Estimates, from a fitted model

Columns: ML-estimated lattice constant c [ångströms]; ML-estimated Debye temperature [K]; ML-estimated formation enthalpy [eV per atom]
PrRhSi3 (I4mm): 10.41, 390, -0.8
Sn3Dy2N4O3 (No. 113): 7.15, 420, -1.5
Mn3Al9N (P63/mmc): 8.63, 540, -0.30
Ca3Mo2Se0.05O8.95 (No. 167): 13.85, 390, -2.7
Si0.995Mo0.005Te (R3m): 10.95, 230, -0.16